Output of a DFT surrogate for known or invented materials (not first-principles results)

Q: What does ML-DFT-r2SCAN give for Nb2RhCu (space group P4/mmm)?
A: The energy of formation is -0.19 eV per atom.

Q: What does ML-r2SCAN+rVV10 with HSE06 band edges give for an aluminum (001)/scandium oxide (110) (bixbyite structure) stack?
A: The electron barrier is 1.49 eV.